Surrogate-model predictions for real and hypothetical materials (not simulated directly):

With ML-HSE06 + spin-orbit coupling, we obtain for the interface of InP with AlAsSb (Sb content 81.25%), pseudomorphic on GaSb(001) (remark: this method failed a lab check) a valence band offset of the first layer with respect to the second layer of -0.36 eV.

With ML-HSE06 + spin-orbit coupling, we obtain for GaAs/ZnS0.5Te0.5 on Ge(110) (remark: this method failed a lab check) a valence band offset of the first layer with respect to the second layer of 0.45 eV.

Calculations on GaSb/In0.625Al0.3125Ga0.0625As on GaAs(001) with ML-HSE06 + spin-orbit coupling (remark: this method failed a lab check) yield a valence band offset of the first layer with respect to the second layer of 1.09 eV.

With ML-HSE06 + spin-orbit coupling, we obtain for the interface of InGaAs (In content 31.25%) with Cd0.4375Mg0.5625S0.8125Se0.1875, pseudomorphic on GaAs(001) (remark: this method failed a lab check) a valence band offset of the first layer with respect to the second layer of 1.85 eV.